# Learned estimates of DFT results for real and hypothetical materials (not first-principles results)

[ML-HSE06 hybrid DFT] KMo₂O₂Cl₇ in C2/c: predicted band-gap energy = 3.20 eV